## EuRhZn4Mn2 (P-3m1)
ML-DFT-r2SCAN results
bulk over shear modulus: 2.21

## ZrCu2Ag3As3 (P422)
ML-DFT-r2SCAN results
bulk over shear modulus: 3.44

## La3Sb2Te (P-3m1)
ML-r2SCAN+rVV10 results
bulk over shear modulus: 1.78

## Nb2PdSc (Cmmm)
ML-DFT-r2SCAN results
bulk over shear modulus: 3.11

## Y4Ni13C4 (P4/mmm)
ML-DFT-r2SCAN results
bulk over shear modulus: 2.57

## Hf2TiCr3CoNi5 (Pmm2)
ML-DFT-r2SCAN results
bulk over shear modulus: 2.10

## C12H12HgI6 (C2/c)
ML-r2SCAN+rVV10 results
bulk over shear modulus: 2.33

## Ba4ZrP4 (P42/nmc)
ML-r2SCAN+rVV10 results
bulk over shear modulus: 2.48

## Ca4CPSb (Cmcm)
ML-r2SCAN+rVV10 results
bulk over shear modulus: 1.56

## TiRhZn2 (Pmmn)
ML-DFT-r2SCAN results
bulk over shear modulus: 2.51

## BaAg35 (P-6m2)
ML-DFT-r2SCAN results
bulk over shear modulus: 3.42

## Ba2ZnN10 (P42nm)
ML-DFT-r2SCAN results
bulk over shear modulus: 2.23

## MnTa3B4 (Pmm2)
ML-DFT-r2SCAN results
bulk over shear modulus: 1.31

## Y2ZnS4 (Pnma)
ML-DFT-r2SCAN results
bulk over shear modulus: 2.39

## Sr2AgPt4Al3 (P-4m2)
ML-DFT-r2SCAN results
bulk over shear modulus: 4.23

## CdHf3N4 (Pm-3m)
ML-DFT-r2SCAN results
bulk over shear modulus: 1.59

## NaHgSbO3 (C2/c)
ML-r2SCAN+rVV10 results
bulk over shear modulus: 2.07

## BaGa3(LaO3)4 (R32)
ML-DFT-r2SCAN results
bulk over shear modulus: 2.71

## Ba2SrMn7Ge5 (P63mc)
ML-DFT-r2SCAN results
bulk over shear modulus: 1.43

## Y10FeSn7Ir2 (C2/m)
ML-DFT-r2SCAN results
bulk over shear modulus: 1.85

## MoZrNi (I4mm)
ML-DFT-r2SCAN results
bulk over shear modulus: 2.68

## NdMgAl (P-62m)
ML-DFT-r2SCAN results
bulk over shear modulus: 1.36

## ordered Mg5Al0.5In6Ga0.5 (P2/c)
ML-DFT-r2SCAN results
bulk over shear modulus: 3.09

## Ba4Ca3V2In4O18 (P63/m)
ML-DFT-r2SCAN results
bulk over shear modulus: 2.12